props['CsCoSe3']['ML-estimated band gap'] = '0.97 eV'
props['Rb6Sb2SiHg4S14']['ML-estimated band gap'] = '2.66 eV'
props['hexagonal La0.98Nd0.02H0.92I2 (space group P63/mmc, No. 194)']['ML-estimated band gap'] = '3.31 eV'
props['NaErGaAgS4']['ML-estimated band gap'] = '2.72 eV'
props['AlSb0.52As0.48']['ML-estimated band gap'] = '1.68 eV'
props['Li2.3Na0.7N']['ML-estimated band gap'] = '2.23 eV'
props['Rb2Sn3(PS5)2']['ML-estimated band gap'] = '2.94 eV'
props['CsPbBr2.43Cl0.57']['ML-estimated band gap'] = '2.63 eV'